Crystal, Space group, Method, Reflectance at a wavelength of 450 nm [%]
Al2Ga3Cu9Ir, "C2/m, no. 12", ML-r2SCAN, 57
Fe3Ag2Sn2S4, R-3m, ML-r2SCAN, 43